Ba3Sn3Bi4 [P2_1/m] by ML-r2SCAN meta-GGA => bulk elastic modulus 29.0 GPa
C13H10Cl2N2PtS [P-1] by ML-r²SCAN+rVV10 => hole effective mass 8.9 m₀
CoMoO3(RuO3)·Au2O [P-1] by ML-r²SCAN+U (remark: without LO-TO splitting) => ω_max(Γ) 805 cm-1
(211)-oriented La2Yb2Te5 surface [P-4m2] by ML-r²SCAN+rVV10 => electron work function 3.70 eV
Cu2ZnPTeS3 [P1] by ML-HSE06 hybrid DFT => predicted band-gap energy 1.40 eV
ScSe [Fm-3m] by ML-r²SCAN+rVV10 => predicted band-gap energy 0.00 eV
Cu2HgGeSeS3 [Cm], N_Se, growth conditions most conducive to defect formation by ML-r²SCAN with HSE06 band edges (remark: further charges may be stable) => defect formation energy E^f for a mid-gap Fermi level 2.89 eV
(011)-oriented Na3VP3O9N surface [P-1], from the bulk band edges by ML-r²SCAN+U => IP 5.04 eV
HgGa2Se4 [I-4] by ML-r²SCAN+rVV10 => low-frequency dielectric constant 12.2
Hf3W3C [Fd-3m] by ML-r2SCAN meta-GGA => elastic shear modulus 96 GPa
(100)-oriented double perovskite Ba2ErSbO6 surface, from the bulk band edges by ML-HSE06 hybrid DFT (remark: 4f levels left out) => IP 5.65 eV
(010)-oriented Pd3Nb3Sn4 surface [Amm2] by an ML model of the study of adsorption in HSE06 (starting from r²SCAN's structures) => energy of adsorption of CO from the Heyd–Scuseria–Ernzerhof (HSE06) functional -1.78 eV
trigonal SrMg2Bi2(0001) on tetragonal InGaSb2(100) [zincblende (110)] by ML-r²SCAN+rVV10 with HSE06 band edges => valence band step from InGaSb2 to SrMg2Bi2 0.16 eV
NdAgAs2 [R-3] by ML-r2SCAN meta-GGA => elastic shear modulus 39.1 GPa
LaScO3/SrSn0.5Ti0.5O3 on a (001) KTaO3 substrate by an ML model of a dielectric-dependent hybrid + spin-orbit coupling (remark: this method failed a lab check) => valence band step from SrSn0.5Ti0.5O3 to LaScO3 0.30 eV
cubic SrN2O6(110) grown on tetragonal Gd2BiO2(101) by ML-r²SCAN+rVV10 (remark: this method failed a lab check) => interfacial work of separation 1.02 J m⁻²
Mo2Ni3 [R-3m] by ML-r²SCAN+rVV10 => ΔEf 0.02 eV/atom
amorphous Sn0.09In0.07Te0.1Se0.74 by ML-r²SCAN+rVV10 (remark: a learned potential made the glass) => Young's modulus 17.7 GPa
MgGe2O4 [I41/a], Ge and Mg on each other's sites, charge: 0 by ML-r²SCAN+U => swap energy ΔE_swap for two nearby atoms 1.18 eV
a-Al2O3 with a largely disordered Zn3Pt overlayer, interfacial oxygen 7 nm⁻² by ML-r2SCAN meta-GGA (remark: a learned potential made the glass; this method failed a lab check) => effective workfunction Φ_eff 5.14 eV
ZrO(SeO4) [Pnma] by ML-r²SCAN+rVV10 (remark: without LO-TO splitting) => ω_max(Γ) 1041 cm-1
amorphous Zr0.46Ti0.36Hf0.18O2 by ML-r2SCAN meta-GGA (remark: a learned potential made the glass) => zero-frequency dielectric constant 24.5
Rb6Sr6Lu6Ag2ZrTe7O42 [R-3] by ML-r2SCAN meta-GGA => predicted band-gap energy 2.36 eV
Hg5O2 [C2] by ML-r2SCAN meta-GGA => plasma energy 2.36 eV